A fitted model's guesses for possibly hypothetical materials (not simulated directly).

formula	symmetry	case	functional	remark	transition level above valence band (+1/0) [eV]
Ag2 B1 In1 Se4	Cc	antisite In on the Ag sublattice (InAg)	ML-HSE06	further charges may be stable	1.11
Mo31PO48	R3	Mg on P's site	ML-HSE06	further charges may be stable	0.42